GaAs/InAs on Si(001) by ML-HSE06 + spin-orbit coupling (remark: this method failed a lab check) -> ΔEc (InAs relative to GaAs) -0.6 eV
Cd₀.₅Zn₀.₅S/Hg₀.₀₆₂₅Zn₀.₉₃₇₅Se₀.₉₃₇₅Te₀.₀₆₂₅ heterojunction on In₀.₂₅Ga₀.₇₅As(001) by ML-HSE06 + spin-orbit coupling (remark: this method failed a lab check) -> ΔEc (Hg₀.₀₆₂₅Zn₀.₉₃₇₅Se₀.₉₃₇₅Te₀.₀₆₂₅ relative to Zn₀.₅Cd₀.₅S) 0.2 eV